Output of a DFT surrogate for possibly hypothetical materials

Q: What does ML-r2SCAN+rVV10 give for BYSiZnOx glass (B:Y:Si:Zn = 59:18:13:10) (remark: a learned potential made the glass)?
A: The density is 3.15 g/cm³.

Task: estimate the ML-r2SCAN+rVV10 result for Pb-Al-Zr-O-N glass (cation ratio Pb:Al:Zr = 44:32:24, N/(N+O) = 0.87) (remark: a learned potential made the glass).
Answer: density 6.31 g/cm³

Task: estimate the ML-r²SCAN result for amorphous Fe46B26Co22Ta6 (remark: a learned potential made the glass).
Answer: density 8.50 g/cm³

Q: What does ML-r2SCAN+rVV10 give for amorphous Si54B23Al23 oxide (remark: a learned potential made the glass)?
A: The density is 2.23 g/cm³.

Q: What does ML-r2SCAN+rVV10 give for ZnAlScOx glass (Zn:Al:Sc = 75:18:7) (remark: a learned potential made the glass)?
A: The density is 4.88 g/cm³.

Task: estimate the ML-r2SCAN+rVV10 result for Pb–As–Se glass (27 at.% Pb, 12 at.% As and 61 at.% Se) (remark: a learned potential made the glass).
Answer: density 6.00 g/cm³

Q: What does ML-r2SCAN+rVV10 give for amorphous Si92Pd8 oxynitride with 83% N (remark: a learned potential made the glass)?
A: The density is 3.27 g/cm³.

Q: What does ML-r2SCAN+rVV10 give for Al-Y-Hf-O-N glass (cation ratio Al:Y:Hf = 53:26:21, N/(N+O) = 0.46) (remark: a learned potential made the glass)?
A: The density is 5.35 g/cm³.

Task: estimate the ML-r²SCAN result for amorphous Fe71B27P2 (remark: a learned potential made the glass).
Answer: density 7.16 g/cm³

Q: What does ML-r2SCAN+rVV10 give for Sn–Ge–Se glass (15 at.% Sn, 5 at.% Ge and 80 at.% Se) (remark: a learned potential made the glass)?
A: The density is 4.54 g/cm³.

Q: What does ML-r2SCAN+rVV10 give for amorphous Zr63Y37 oxynitride with 34% N (remark: a learned potential made the glass)?
A: The density is 5.36 g/cm³.

Q: What does ML-r2SCAN+rVV10 give for Ga–In–Se glass (15 at.% Ga, 6 at.% In and 79 at.% Se) (remark: a learned potential made the glass)?
A: The density is 4.61 g/cm³.

Task: estimate the ML-r²SCAN result for non-crystalline Fe–Co–Nb–Ta (39 at.% Fe, 27 at.% Co, 18 at.% Nb and 16 at.% Ta) (remark: a learned potential made the glass).
Answer: density 10.19 g/cm³

Q: What does ML-r2SCAN+rVV10 give for amorphous Zr47Nb34Cu19 oxide (remark: a learned potential made the glass)?
A: The density is 5.23 g/cm³.

Q: What does ML-r2SCAN+rVV10 give for amorphous Zn46S27In24Al3 oxide (remark: a learned potential made the glass)?
A: The density is 4.94 g/cm³.

Q: What does ML-r2SCAN+rVV10 give for SiTiPZrOx glass (Si:Ti:P:Zr = 71:16:8:5) (remark: a learned potential made the glass)?
A: The density is 2.50 g/cm³.

Q: What does ML-r2SCAN+rVV10 give for Zr-Al-Y-O-N glass (cation ratio Zr:Al:Y = 59:25:16, N/(N+O) = 0.28) (remark: a learned potential made the glass)?
A: The density is 4.99 g/cm³.

Q: What does ML-r2SCAN+rVV10 give for TeYTiOx glass (Te:Y:Ti = 62:31:7) (remark: a learned potential made the glass)?
A: The density is 5.28 g/cm³.

Task: estimate the ML-r2SCAN+rVV10 result for amorphous Ge26Se49Te25 (remark: a learned potential made the glass).
Answer: density 4.58 g/cm³

Task: estimate the ML-r2SCAN+rVV10 result for TiZnSiOx glass (Ti:Zn:Si = 71:16:13) (remark: a learned potential made the glass).
Answer: density 3.89 g/cm³

Task: estimate the ML-r2SCAN+rVV10 result for Si-W-Al-O-N glass (cation ratio Si:W:Al = 82:9:9, N/(N+O) = 0.36) (remark: a learned potential made the glass).
Answer: density 3.23 g/cm³

Q: What does ML-r2SCAN+rVV10 give for amorphous Ge28Se63S9 (remark: a learned potential made the glass)?
A: The density is 3.93 g/cm³.

Q: What does ML-r2SCAN+rVV10 give for aluminum lutetium oxide glass (Al0.93Lu0.07O1.5) (remark: a learned potential made the glass)?
A: The density is 3.71 g/cm³.

Q: What does ML-r2SCAN+rVV10 give for Ga–Ge–As–Sb glass (44 at.% Ga, 34 at.% Ge, 18 at.% As and 4 at.% Sb) (remark: a learned potential made the glass)?
A: The density is 5.41 g/cm³.

Q: What does ML-r²SCAN give for amorphous Ta84Y10Zr6 (remark: a learned potential made the glass)?
A: The density is 13.85 g/cm³.

Task: estimate the ML-r2SCAN+rVV10 result for amorphous Si50Cr50 oxide (remark: a learned potential made the glass).
Answer: density 3.18 g/cm³

Q: What does ML-r2SCAN+rVV10 give for amorphous Si35Ga8Se38Ta19 (remark: a learned potential made the glass)?
A: The density is 5.67 g/cm³.

Q: What does ML-r2SCAN+rVV10 give for amorphous Hf40Zr31Si29 oxide (remark: a learned potential made the glass)?
A: The density is 6.07 g/cm³.

Task: estimate the ML-r²SCAN result for amorphous Fe66Nb19Si9C6 (remark: a learned potential made the glass).
Answer: density 7.55 g/cm³

Q: What does ML-r2SCAN+rVV10 give for ZrHfTeBOx glass (Zr:Hf:Te:B = 36:30:24:10) (remark: a learned potential made the glass)?
A: The density is 6.28 g/cm³.

Q: What does ML-r2SCAN+rVV10 give for SiMgAlOx glass (Si:Mg:Al = 47:46:7) (remark: a learned potential made the glass)?
A: The density is 2.76 g/cm³.

Task: estimate the ML-r2SCAN+rVV10 result for InHfGaOx glass (In:Hf:Ga = 77:18:5) (remark: a learned potential made the glass).
Answer: density 7.31 g/cm³